Surrogate-model predictions

formula	space group	case	theory	remark	result
wurtzite GaN	P63mc	Ti_Ga-Li_i pair	surrogate HSE06	-	binding energy with pair and constituents neutral 0.16 eV
monoclinic HfO2	-	Y-on-Hf substitution adjacent to the Re-on-Hf substitution	surrogate HSE06	-	pair binding energy (Re_Hf(0) + Y_Hf(-1) → Re_Hf–Y_Hf(-1)) 0.08 eV
silicon	-	nearest-neighbor pair of an extra, interstitial Cr atom and P on the Si site	ML-estimated HSE06	shallow levels aren't counted	+1/0 level relative to the VBM 1.11 eV
SrTiO3	-	N in interstitial configuration with charge -3, tetragonal	ML-r2SCAN	-	rate-limiting migration barrier 1.6 eV
zincite (ZnO)	-	Si_Zn-Mn_i pair	ML-HSE06	shallow levels aren't counted	position of the +4/+3 level above the VBM 0.97 eV
rutile SnO2	-	C at a site normally held by Sn in the first coordination shell of one Cd atom in place of a host Sn atom	ML-HSE06	-	stabilization energy of the pair in C_Sn(0) + Cd_Sn(-2) → C_Sn–Cd_Sn(-2) 0.7 eV
SiC	P63mc	indium hopping via vacancies, 4H, on Si's site, paired with a vacancy of Si, charge +1	ML-r2SCAN	-	migration barrier 6.15 eV
monoclinic ZrO2	P21/c	In_Zr-N_O pair	ML-estimated HSE06	shallow levels aren't counted	transition level below conduction band (+4/+3) 4.2 eV
bulk hexagonal BN	-	single Al atom replacing B and one Sc atom in place of a host B atom side by side	ML-predicted HSE06	shallow levels aren't counted	0/-1 level relative to the VBM 4.63 eV
α-quartz GeO2	P3121	Sr on Ge's site next to interstitial H	surrogate HSE06	-	binding energy of the +1 complex 1.55 eV
zinc-blende ZnTe	-	single Ni interstitial immediately neighbouring O at an interstitial site	surrogate HSE06	-	reaction energy gain for Ni_i(0) + O_i(0) → Ni_i–O_i(0) 0.28 eV
germanium	-	aluminum atom occupying a germanium site paired with indium replacing a germanium atom	ML-HSE06	-	energy lowering upon pairing, Al_Ge(-1) + In_Ge(-1) → Al_Ge–In_Ge(-2) -0.64 eV
2H-AlN	-	silicon substituting for aluminum paired with strontium on the aluminum site	estimated HSE06	-	fixed-charge binding energy for Si_Al(+1) + Sr_Al(+1) → Si_Al–Sr_Al(+2) -0.02 eV
fluorite CaF2	-	interstitial Cr in charge state 0	estimated r2SCAN	-	long-range migration barrier 0.92 eV
beta-Ga2O3	C2/m	complex of Ga at an O site and In replacing a Ga atom	ML-HSE06	-	binding energy (positive if they attract) (between neutral defects) 0.21 eV
zinc-blende ZnSe	F-43m	bromine replacing a selenium atom next to hafnium in place of one zinc atom	estimated HSE06	-	association energy for Br_Se(+1) + Hf_Zn(0) → Br_Se–Hf_Zn(+1) 0.33 eV